Machine-learning estimates, not calculations

ML-r2SCAN+rVV10 gives monoclinic InTaO4(110) on top of cubic NaBr(110) a work of interfacial separation of 0.48 J/m².
ML-r2SCAN+rVV10 gives P63/mmc Pt2B(0001) on Fm-3m Pd(111) a work of interfacial separation of 3.64 J/m².